- RbAlSi<sub>3</sub>Se<sub>8</sub> (No. 2): ML-r2SCAN shifted to the HSE06 gap direct absorption edge (α = 10 μm⁻¹) 3.85 eV
- C<sub>6</sub>H<sub>6</sub>O<sub>2</sub>S (No. 14): ML-r2SCAN+rVV10 shifted to the HSE06 gap direct absorption edge (α = 10 μm⁻¹) 3.46 eV